Surrogate-model predictions.

ML-RPBE run on Ti2PSe2 [R-3m], (0001) surface finished: RPBE ΔE_ads(*H) = 0.91 eV
ML-RPBE run on BOsAl [P2/m], (001) surface finished: RPBE ΔE_ads(*Cl) = -1.68 eV
ML-RPBE run on zinc titanium nitride [Pmc21], (010) surface finished: RPBE ΔE_ads(*H) = -0.13 eV
an ML model of the study of adsorption in HSE06+D4 (starting from r²SCAN+rVV10's structures) run on PdCrGe [P4/nmm], (001) surface finished: adsorption energy E_ads of CO calculated using HSE06 with the D4 dispersion correction = -0.91 eV
ML-r²SCAN run on Pt5VMg4 [P4/mmm], (104) surface finished: H adsorption energy (r2SCAN) = -0.83 eV
an ML model of the study of adsorption in HSE06+D4 (starting from r²SCAN's structures) run on orthorhombic yttrium orthochromite, (121) surface finished: ΔE_ads of H (HSE06-D4) = -0.90 eV
an ML model of the study of adsorption in HSE06+D4 (starting from r²SCAN's structures) run on NbGdNaRbO5 [P4/nmm], (111) surface finished: adsorption energy E_ads of OH calculated using HSE06 with the D4 dispersion correction = 1.00 eV
an ML model of the study of adsorption in HSE06+D4 (starting from r²SCAN+rVV10's structures) run on CdAg2SiSe2S2 [C2], (001) surface finished: ΔE_ads of O (HSE06-D4) = 1.71 eV